A fitted model's guesses for possibly hypothetical materials (not simulated directly).

| Compound | Theory | Remark | Volumetric mass density [g/cm3] |
|---|---|---|---|
| glassy Ca0.46Si0.19Ba0.18Ti0.17O1.36 | ML-r²SCAN+rVV10 | a learned potential made the glass | 3.60 |
| amorphous W51Cu49 | ML-r²SCAN | a learned potential made the glass | 14.51 |
| glassy S0.34Te0.31Ga0.25Ge0.1 | ML-r²SCAN+rVV10 | a learned potential made the glass | 4.43 |
| amorphous Zn51Si38Al11 oxide | ML-r²SCAN+rVV10 | a learned potential made the glass | 3.78 |
| glassy Mg0.58Sr0.42O | ML-r²SCAN+rVV10 | a learned potential made the glass | 3.73 |
| glassy titanium zirconium oxynitride (Zr/(Ti+Zr) = 0.16, N/(N+O) = 0.16) | ML-r²SCAN+rVV10 | a learned potential made the glass | 4.33 |
| glassy Zn0.4Ga0.34Ge0.26O1.43 | ML-r²SCAN+rVV10 | a learned potential made the glass | 5.05 |
| amorphous Sn62Ag17In17Hf4 oxide | ML-r²SCAN+rVV10 | a learned potential made the glass | 6.92 |
| glassy silicon barium aluminum oxynitride (Ba/(Si+Ba+Al) = 0.13, Al/(Si+Ba+Al) = 0.1, N/(N+O) = 0.6) | ML-r²SCAN+rVV10 | a learned potential made the glass | 3.32 |
| glassy Sn0.78W0.12B0.1O2.07 | ML-r²SCAN+rVV10 | a learned potential made the glass | 6.27 |
| glassy Al0.84Mg0.16O1.42 | ML-r²SCAN+rVV10 | a learned potential made the glass | 3.10 |
| amorphous Si82Ca18 oxynitride with 41% N | ML-r²SCAN+rVV10 | a learned potential made the glass | 2.74 |
| glassy Mg0.37In0.26Sn0.21W0.16O1.66 | ML-r²SCAN+rVV10 | a learned potential made the glass | 5.93 |
| glassy Sn0.88Ga0.12O1.94 | ML-r²SCAN+rVV10 | a learned potential made the glass | 6.46 |
| amorphous Al62Si21P17 oxide | ML-r²SCAN+rVV10 | a learned potential made the glass | 2.72 |
| glassy Hf0.63Al0.22Ta0.15O1.96 | ML-r²SCAN+rVV10 | a learned potential made the glass | 8.24 |
| glassy Se0.49Sb0.33Si0.12Ge0.06 | ML-r²SCAN+rVV10 | a learned potential made the glass | 4.69 |
| amorphous Cr70Al30 oxide | ML-r²SCAN+rVV10 | a learned potential made the glass | 3.76 |
| amorphous Al56Ca44 oxide | ML-r²SCAN+rVV10 | a learned potential made the glass | 2.93 |
| glassy Ga0.5Zn0.25Sn0.13Al0.12O1.44 | ML-r²SCAN+rVV10 | a learned potential made the glass | 5.30 |
| glassy Se0.43As0.39Ge0.12Si0.06 | ML-r²SCAN+rVV10 | a learned potential made the glass | 4.29 |
| glassy Mg0.53W0.37Ga0.07Al0.03O1.79 | ML-r²SCAN+rVV10 | a learned potential made the glass | 5.16 |
| glassy Al0.54Si0.4Y0.06O1.7 | ML-r²SCAN+rVV10 | a learned potential made the glass | 2.89 |
| glassy Si0.61B0.25Al0.1Zr0.04O1.82 | ML-r²SCAN+rVV10 | a learned potential made the glass | 2.27 |
| amorphous Si66Ni34 oxide | ML-r²SCAN+rVV10 | a learned potential made the glass | 2.83 |
| amorphous Nb32Ga17Te30Se21 | ML-r²SCAN+rVV10 | a learned potential made the glass | 5.90 |
| amorphous Ge28S13Te52Se7 | ML-r²SCAN+rVV10 | a learned potential made the glass | 4.89 |
| glassy B0.7Hf0.3O1.65 | ML-r²SCAN+rVV10 | a learned potential made the glass | 4.52 |
| glassy aluminum silicon oxynitride (Si/(Al+Si) = 0.31, N/(N+O) = 0.4) | ML-r²SCAN+rVV10 | a learned potential made the glass | 3.03 |
| glassy Nb0.56Ti0.44O2.28 | ML-r²SCAN+rVV10 | a learned potential made the glass | 4.22 |
| amorphous Mg50Zn43In7 oxide | ML-r²SCAN+rVV10 | a learned potential made the glass | 4.42 |
| glassy Te0.65Ti0.35O2 | ML-r²SCAN+rVV10 | a learned potential made the glass | 5.03 |